Surrogate-model predictions for possibly hypothetical materials (not simulated directly).

Q: What does ML-RPBE give for a (10$\bar{1}$1) slab of WRh (P$\bar{6}$m2)?
A: The adsorption energy of H by RPBE is -0.60 eV.

Q: What does ML-r2SCAN give for MnGaCu$_{3}$SiS$_{6}$ (P6$_{3}$/m)?
A: The hole mass is 2.70 m_e.

Q: What does ML-r2SCAN give for BaAl$_{3}$Rh (P2$_{1}$/m)?
A: The bulk modulus is 54 GPa.

Task: estimate the ML-r2SCAN+rVV10 result for a (111) slab of Zn$_{4}$Pt$_{4}$Bi (Pbcn).
Answer: work function 4.46 eV

Task: estimate the ML-r2SCAN+rVV10 result for NbB$_{2}$(11$\bar{2}$0) [P6/mmm] covered by NiAl(110) [Pm$\bar{3}$m], coincidence cell 3 (remark: this method failed a lab check).
Answer: work of separation 3.30 J/m²

Q: What does ML-r2SCAN give for melt-quenched amorphous Al$_{2}$O$_{3}$-SiO$_{2}$-Y$_{2}$O$_{3}$ (36.3 mol% Al$_{2}$O$_{3}$ and 11.9 mol% Y$_{2}$O$_{3}$, balance SiO$_{2}$) (remark: a learned potential made the glass)?
A: The estimated gap with tail states is 4.49 eV.

Q: What does ML-r2SCAN+rVV10 give for LiAg$_{2}$SbSeS$_{3}$ (P2$_{1}$/c)?
A: The estimated band gap is 1.03 eV.

Task: estimate the ML model of a learned potential result for melt-quenched amorphous Al$_{2}$O$_{3}$-SiO$_{2}$-SrO (27.3 mol% SiO$_{2}$ and 21.2 mol% SrO, balance Al$_{2}$O$_{3}$).
Answer: density 3.02 g/cm³